Estimated by a model fitted to DFT

{"compound": "ZrO2", "space_group": "P42/nmc", "system": "Mo migration by the interstitial mechanism, tetragonal, charge +6", "method": "estimated HSE06", "migration energy [eV]": 3.14}